Surrogate-model predictions

{"formula": "P21/c MoO2(010) on P6/mmm LaCu2(0001)", "xc": "ML-estimated r2SCAN+rVV10", "work of separation per unit area [J m⁻²]": 2.61}
{"formula": "Fd-3m Ti2C(111)/Fm-3m Ag(111) junction", "xc": "ML-estimated r2SCAN+rVV10", "work of separation per unit area [J m⁻²]": 3.29}